{"formula": "triclinic La3ThAg4HgS10", "sg": "P-1, No. 2", "xc": "ML-r2SCAN", "enthalpy of formation [eV atom⁻¹]": -1.40}
{"formula": "Pm-3m MgPd(110)/R3m InGaZnO4(11-20)", "xc": "ML-r²SCAN+rVV10 with HSE06 band edges", "remark": "this method failed a lab check", "n-type barrier height [eV]": 0.02}
{"formula": "(31-1)-oriented monoclinic Ga2Co10Ir6F3 surface", "sg": "Cm, No. 8", "xc": "ML-r2SCAN", "surface formation energy [J m⁻²]": 1.35}
{"formula": "tetragonal Ba4MgZrPt4S11", "sg": "I-4m2, No. 119", "case": "temperature: 300", "xc": "ML-r2SCAN", "lattice contribution to the thermal conductivity at room temperature (directional average, single isotope per element, r2SCAN + BTE) [W/(m K)]": 1.17}